Rough figures, taken from calculations and perturbed at random.

Applied to Ru(0001) on HfO2(111) (baddeleyite structure) (remark: this method failed a lab check: a work of adhesion's change between two substrates), approximate r2SCAN+rVV10 gives the work of separation as about 2.18 J/m².
In this work, the work of separation for F-43m GaAs(110) on Fm-3m KBr(110) at the approximate r2SCAN+rVV10 level is about 0.2 J/m².
When TiN(001) on ZrO2(100) (polar orthorhombic hafnia structure) (remark: this method failed a lab check: a work of adhesion's change between two substrates) is treated with approximate r2SCAN+rVV10, the work of separation is about 1.71 J/m².
In the case of a CuAl(001) (C2/m)/In(101) (I4/mmm) stack, the work of separation from approximate r2SCAN+rVV10 is 1.8 J/m².
With the approximate r2SCAN+rVV10 functional, the work of separation for Cu(001) on WO3(010) (monoclinic tungsten trioxide structure) (remark: this method failed a lab check: a work of adhesion's change between two substrates) works out to 0.47 J/m².
Density functional theory with approximate r2SCAN+rVV10 puts the work of separation for RuAl(110) on TaSi2(10−11) (C40 structure) (remark: this method failed its lab check) at 3.98 J/m².
The value we adopt for the approximate r2SCAN+rVV10 work of separation of W(110) on O-ended PdCoO2(0001) (delafossite structure) (remark: this method failed its lab check) is 3.6 J/m².
In approximate r2SCAN+rVV10, the work of separation associated with a Cs2P3(001) (Fmmm)/Bi2Se3O10(110) (C2/c) stack is 1.13 J/m².
Turning to an AlSb(100) (F-43m)/NdOBr(001) (P4/nmm) stack, the approximate r2SCAN+rVV10 work of separation amounts to about 0.0 J/m².
The work of separation obtained with approximate r2SCAN+rVV10 for an Ir(111) (Fm-3m)/Ta5N6(0001) (P6_3/mcm) stack is about 3.9 J/m².
For a LaB6(111) (Pm-3m)/SiO2(101) (I-42d) stack (remark: this method failed a lab check: work of separation), the approximate r2SCAN+rVV10 work of separation is 0.3 J/m².
Based on approximate r2SCAN+rVV10, the work of separation for a SrSe(100) (Fm-3m)/InGaAs2(100) (P-4m2) [zincblende (110)] stack is estimated at 0.40 J/m².
What does approximate r2SCAN+rVV10 give for the work of separation of Pm-3m YPd3(110) on Fdd2 Ag2O3(010) (remark: this method failed a lab check: work of separation)? about 6.43 J/m².
In the case of NiAl(110) on NiSi(011) (MnP structure), the work of separation from approximate r2SCAN+rVV10 is 2.7 J/m².
Note that the approximate r2SCAN+rVV10 work of separation for W(110) on ZnWO4(010) (wolframite structure) (remark: this method failed a lab check: a work of adhesion's change between two substrates) is about 1.75 J/m².
For a Ti2AlC(0001) (P6_3/mmc)/YVO4(110) (I4_1/amd) stack (remark: this method failed a lab check: work of separation), the work of separation at the approximate r2SCAN+rVV10 level of theory is 3.0 J/m².
Property: work of separation; system: Pt(111) on ZrO2(001) (baddeleyite structure) (remark: this method failed a lab check: a work of adhesion's change between two substrates); approximate r2SCAN+rVV10 value: about 0.93 J/m².
Entry for a V3Sb(111) (Pm-3n)/HgF2(111) (Fm-3m) stack (remark: this method failed a lab check: work of separation): approximate r2SCAN+rVV10 work of separation = about 4.0 J/m².
